Surrogate-model predictions

| compound | functional | remark | work of separation [J/m²] |
|---|---|---|---|
| rhombohedral TiNb<sub>3</sub>O<sub>6</sub> (10-11) on antifluorite Na<sub>2</sub>O (110) | ML-r2SCAN+rVV10 | - | 2.28 |
| Pnma Pt2Ge3(100) on I41/amd ThSiO4(110) | ML-r2SCAN+rVV10 | this method failed a lab check: work of separation | 0.96 |
| wurtzite-derived Zn<sub>2</sub>PN<sub>3</sub> (100) on orthorhombic Sr<sub>2</sub>Sn (100) | ML-r2SCAN+rVV10 | - | 1.44 |
| hexagonal PtSn (10-11) on orthorhombic SrGd<sub>2</sub>O<sub>4</sub> (100) | ML-r2SCAN+rVV10 | this method failed a lab check: work of separation | 1.06 |
| bcc W (100) on C15 NdMg<sub>2</sub> (100) | ML-r2SCAN+rVV10 | - | 3.51 |
| cubic ScS (100) on hexagonal AlB<sub>2</sub> (0001) | ML-r2SCAN+rVV10 | - | 2.72 |
| fcc Pt (110) on C40 TaGe<sub>2</sub> (10-10) | ML-r2SCAN+rVV10 | - | 4.52 |
| tetragonal NbPd<sub>3</sub> (101) on cubic V<sub>3</sub>Sn (110) | ML-r2SCAN+rVV10 | - | 5.53 |
| hexagonal SrAgP (0001) on rhombohedral CdCl<sub>2</sub> (0001) | ML-r2SCAN+rVV10 | - | 0.57 |
| tetragonal TiAl (101) on hexagonal Na<sub>3</sub>P (10-10) | ML-r2SCAN+rVV10 | this method failed a lab check: work of separation | 1.13 |
| Au (001) bonded to Ti<sub>2</sub>N (101) | ML-r2SCAN+rVV10 | this method has passed no lab check, and failed one on pairs that react | 3.2 |
| tetragonal TaO<sub>2</sub> (101) on hexagonal MgTe (10-10) | ML-r2SCAN+rVV10 | this method failed a lab check: work of separation | 0.64 |
| C40 TaGe<sub>2</sub> (0001) on cubic BaF<sub>2</sub> (110) | ML-r2SCAN+rVV10 | this method failed a lab check: work of separation | 1 |
| P63/mmc C(0001) on C2/m Nb6C5(11-1) | ML-r2SCAN+rVV10 | - | 1.22 |
| Pm-3m YbHg(100) on Cmcm Zr3AlN(021) | ML-r2SCAN+rVV10 | - | 2.52 |
| Pm-3m TbZn(100) on Fd-3m Gd2Ti2O7(100) | ML-r2SCAN+rVV10 | this method failed a lab check: work of separation | 2.14 |
| La (001) bonded to polar orthorhombic hafnia-type ZrO<sub>2</sub> (210) | ML-r2SCAN+rVV10 | this method failed a lab check: a work of adhesion's change between two substrates | 1.66 |
| Im-3m V(100) on P6/mmm AlB2(10-12) | ML-r2SCAN+rVV10 | - | 5.19 |
| I4/mmm ZrAl3(001) on P63/mmc Hf(0001) | ML-r2SCAN+rVV10 | - | 4.02 |
| MAX-phase V<sub>2</sub>GaC (10-10) on cubic GaSb (100) | ML-r2SCAN+rVV10 | this method failed a lab check: work of separation | 1.35 |
| Pm-3m NdCd(111) on Pnma GdAlO3(110) | ML-r2SCAN+rVV10 | this method failed a lab check: work of separation | 1.87 |
| P63/mmc Lu(0001) on R-3m Ba2PCl(10-14) | ML-r2SCAN+rVV10 | this method failed a lab check: work of separation | 1.12 |
| skutterudite IrAs<sub>3</sub> (100) on pyrite-type PtAs<sub>2</sub> (100) | ML-r2SCAN+rVV10 | - | 1.98 |
| tetragonal Ti<sub>4</sub>O<sub>5</sub> (001) on cubic TiW (100) [bcc (100)] | ML-r2SCAN+rVV10 | - | 3.24 |
| Fm-3m Ir2P(100) on Fm-3m Co2MnSi(211) | ML-r2SCAN+rVV10 | - | 4.79 |
| fluorite CaF<sub>2</sub> (111) on cubic BAs (111)B | ML-r2SCAN+rVV10 | - | 0.87 |
| wurtz-stannite Cu<sub>2</sub>CdSiSe<sub>4</sub> (110) on wurtz-stannite Cu<sub>2</sub>HgSiSe<sub>4</sub> (110) | ML-r2SCAN+rVV10 | - | 0.57 |
| Rh (001) bonded to Mo-terminated Mo<sub>2</sub>B (001) | ML-r2SCAN+rVV10 | this method has passed no lab check, and failed one on pairs that react | 6.13 |
| cubic ScPt<sub>3</sub> (100) on tetragonal Nb<sub>4</sub>O<sub>5</sub> (100) | ML-r2SCAN+rVV10 | - | 3.95 |
| Fm-3m Al(111) on Fm-3m PaN(100) | ML-r2SCAN+rVV10 | - | 1.97 |
| cubic ScS (100) on cubic ZrRh<sub>3</sub> (100) | ML-r2SCAN+rVV10 | - | 2.86 |
| orthorhombic LaRh (010) on orthorhombic ScAlO<sub>3</sub> (100) | ML-r2SCAN+rVV10 | this method failed a lab check: work of separation | 1.35 |